Estimated by a model fitted to DFT

Formula, Theory, Remark, Interfacial work of separation [J/m2]
cubic LuPd(100) covered by orthorhombic Cr₃C(010), estimated r2SCAN+rVV10, -, 4
orthorhombic RuP₂(101) covered by monoclinic Ga₂O₃(100), estimated r2SCAN+rVV10, -, 0.8
rhombohedral BaTiF₆(011̄2) covered by trigonal Ta₂N(101̄0), estimated r2SCAN+rVV10, this method failed a lab check: work of separation, 1.2
P4/mmm CoPt(100) on Pmc21 AlGaN2(010) [wurtzite (10-10)], estimated r2SCAN+rVV10, this method failed a lab check: work of separation, 2.2
Fd-3m LuRh2(111) on Pm-3m LaZn(110), estimated r2SCAN+rVV10, -, 3.5
orthorhombic VB(001) covered by TaN(112̄0) [P6̄2m], estimated r2SCAN+rVV10, -, 3.5
orthorhombic Ag₂BaSnS₄(001) covered by tetragonal PtS(101), estimated r2SCAN+rVV10, -, 0.9
Pb(111) on Ta-ended Ta2N(10−11) (ε-Fe2N structure), estimated r2SCAN+rVV10, "this method has passed no lab check, and failed one on pairs that react", 2.7